Surrogate-model predictions

crystal; symmetry; system; functional; result
cubic CeO2; -; Ti on the Ce sublattice directly beside C at a site normally held by O; ML-estimated HSE06; defect-pair binding energy for C_O(0) + Ti_Ce(0) → C_O–Ti_Ce(0) 1.4 eV
bulk 2H-WS2; -; Hf on W's site next to a vacancy of W; ML-estimated HSE06; complex binding energy for total charge -3 0.08 eV
litharge-type SnO; -; In_Sn-In_Sn complex; ML-estimated HSE06; neutral complex dissociation energy 0.05 eV
α-GaN; -; Y in place of one Ga atom paired with interstitial Be; ML-HSE06; binding energy for E_F pinned at mid-gap 0.37 eV
anatase TiO2; -; C on O's site next to In on Ti's site; estimated HSE06; pair binding energy at total charge 0 0.31 eV
β-Si3N4; -; B on Si's site next to C on Si's site; ML-estimated HSE06; charge-neutral pair binding energy 0.92 eV
orthorhombic Si2N2O; -; Al_Si substitutional defect next to Li at a site normally held by Si; estimated HSE06; binding energy (attraction positive) for Al_Si(-1) + Li_Si(-2) → Al_Si–Li_Si(-3) -0.98 eV
monoclinic HfO2; -; W_Hf-W_Hf pair; estimated HSE06; reaction energy gain for W_Hf(0) + W_Hf(0) → W_Hf–W_Hf(0) 0.17 eV
diamond cubic Si; -; hafnium in place of one silicon atom next to interstitial iron; ML-estimated HSE06; complex binding energy for total charge 0 0.24 eV
theta-Al2O3; C2/m; P on Al's site next to interstitial Cr; ML-predicted HSE06; binding energy (positive if they attract) (P_Al(+2) + Cr_i(+1) → P_Al–Cr_i(+3)) -0.78 eV
zinc-blende GaSb; F-43m; N replacing a Sb atom paired with Si substituting for Sb; estimated HSE06; energy gain upon N_Sb(0) + Si_Sb(-1) → N_Sb–Si_Sb(-1) -0.09 eV
tetragonal SrTiO3; -; complex of Fe at a site normally held by Sr and C substituting for O at nearest-neighbour separation; ML-estimated HSE06; binding energy for all-neutral constituents 1.1 eV
wurtzite AlN; -; complex of Si occupying one Al site and substitutional Cl on the N site at nearest-neighbour separation; estimated HSE06; binding energy (positive if they attract) (Cl_N(0) + Si_Al(+1) → Cl_N–Si_Al(+1)) 1.24 eV
A-type La2O3; -; Li_La-O_i complex; estimated HSE06; binding energy when E_F lies at the conduction band's bottom 0.01 eV
β-Ga2O3; C2/m; titanium in place of one gallium atom paired with tungsten substituting for gallium; ML-HSE06; binding energy (positive if they attract) (Fermi level at mid-gap) -0.64 eV
wurtzite ZnO; -; F_O-Si_Zn pair; surrogate HSE06; binding energy of the +3 complex -1.35 eV
zinc-blende InP; F-43m; Cd in place of one In atom paired with a Na interstitial; ML-estimated HSE06; E_B (neutral) 1.78 eV
alpha-quartz SiO2; -; beryllium in place of one silicon atom next to phosphorus replacing a silicon atom; ML-estimated HSE06; complex binding energy, Be_Si(0) + P_Si(+1) → Be_Si–P_Si(+1) 0.58 eV
diamond; -; nearest-neighbour pair of the C interstitial and Ti at a site normally held by C; ML-predicted HSE06; binding energy (positive if they attract) (Ti_C(-1) + C_i(-1) → Ti_C–C_i(-2)) 3.67 eV
germanium; -; sulfur on the germanium site next to an extra, interstitial chlorine atom; ML-HSE06; pair binding energy for a Fermi level at the conduction band's bottom 1.64 eV
c-BAs; -; H_i interstitial beside interstitial copper; estimated HSE06; binding energy evaluated at the conduction band's bottom 1.05 eV
rhombohedral LaAlO3; R-3c; complex of Hf substituting for Al and a P atom occupying a La site; estimated HSE06; pair binding energy (Hf_Al(+1) + P_La(-3) → Hf_Al–P_La(-2)) 1.05 eV
Hf0.5Zr0.5O2 in hafnia's polar orthorhombic form, with Hf and Zr in alternate (001) planes; -; complex of S replacing an O atom and a C interstitial; surrogate HSE06; charge-conserving binding energy for S_O(0) + C_i(0) → S_O–C_i(0) 0.71 eV
3C-SiC; F-43m; Te_Si substitution paired with a Cr interstitial; surrogate HSE06; binding energy (positive if they attract) (Te_Si(+2) + Cr_i(+1) → Te_Si–Cr_i(+3)) -0.89 eV
InGaZnO4; P2/m; Se_O-O_i pair, an ordered alloy; surrogate HSE06; energy gain upon Se_O(+1) + O_i(0) → Se_O–O_i(+1) 0.53 eV
bixbyite In2O3; Ia-3; complex of substitutional beryllium on the indium sublattice and an extra, interstitial beryllium atom; surrogate HSE06; E_B (neutral) 3.25 eV
zircon, ZrSiO4; -; As_O-Sc_Si complex; ML-HSE06; neutral binding energy 2.84 eV
BN; F-43m; Ge_B-Li_i complex; ML-HSE06; pair binding energy at total charge +2 -0.58 eV
hafnon, HfSiO4; -; Al_Si-B_Si pair; ML-estimated HSE06; binding energy associated with Al_Si(-1) + B_Si(0) → Al_Si–B_Si(-1) 0.32 eV
cubic Y2O3; Ia-3; Ga-on-Y substitution as a nearest neighbour of one Al atom in place of a host Y atom; ML-estimated HSE06; pair binding energy (Al_Y(+1) + Ga_Y(0) → Al_Y–Ga_Y(+1)) 0.62 eV
zinc-blende ZnSe; -; interstitial Cu next to interstitial H; ML-estimated HSE06; reaction energy gain for Cu_i(+1) + H_i(-1) → Cu_i–H_i(0) 1.02 eV
α-quartz GeO2; -; Ga occupying one O site adjacent to Y substituting for Ge; ML-predicted HSE06; binding energy (positive if they attract) (between neutral defects) 3.49 eV